Estimates from a network trained on simulations for materials that may not exist (not simulated directly)

* Ba4N2I [P2/m], (010) surface: ML-r²SCAN vacuum work function 2.27 eV
* YMo2N5 [Pca21]: ML-r²SCAN, quasi-harmonic to first order mean linear thermal expansion coefficient at room temperature from r2SCAN 6.2 ppm/K
* crystalline AuAlN2 electrode on amorphous Al2O3, with 4.5 interfacial O atoms per nm²: ML-r²SCAN (remark: a learned potential made the glass; this method failed a lab check) effective metal work function 5.01 eV
* Co5 Ir5 La2 [Pmmm]: ML-r²SCAN ΔE_f -0.27 eV/atom
* ScAg–GaN(0001) interface: ML-r²SCAN with HSE06 band edges (remark: this method failed a lab check) E_c − E_F at the interface 0.91 eV
* As3 Ge1 La1 Ni2 Si6 Y7 [Cm], neutral vacant Y site, Y-rich: ML-r²SCAN defect formation energy 4.56 eV
* P4 Sn3 [P-43m], temperature: 300 K: ML-r²SCAN phonon thermal conductivity of the isotopically pure crystal 19.1 W/(m K)
* C5A3 (Ca5Al6O14), O self-interstitial: ML-HSE (remark: further charges may be stable) trap level E_t − E_v (+1/0) 0.85 eV
* film of Cu(001) on IrSi(011) (MnP type): ML-r²SCAN+rVV10 (remark: this method failed a lab check) interfacial cleavage energy 3.15 J m-2
* Ag18 Al5 Cu2 Ga9 Ni3 [P21/m]: ML-r²SCAN bare plasma frequency ω_pl 5.22 eV
* Ge1 O16 Ru7 [Immm]: ML-r²SCAN (remark: without LO-TO splitting) highest Γ-point phonon frequency 735 cm^-1
* Cu3 La1 O6 [P31m], (Cu_La + La_Cu) defect complex, charge: 0: ML-r²SCAN antisite pair formation energy (nearby sites) 3.48 eV